Estimates, from a fitted model

Columns: ML-estimated total thermal conductivity [W/(m K)]; ML-estimated atomic volume [Å³/atom]; ML-estimated bulk modulus [GPa]
NiSnTe is 19 20.9 85
I₂O₇ is 5.6 14.39 28.2
Ca(SmSe₂)₂ is 1.5 26.8 58
Na4Te3Sn is 0.8 31.5 19.7
CdSnSb₂ is 3.4 33.9 47.9
Ca0.91Al0.09CO3 is 2.5 11.60 76
ZnPbO₃ is 4.0 12.30 155
DyLuS₃ is 1.5 22.2 79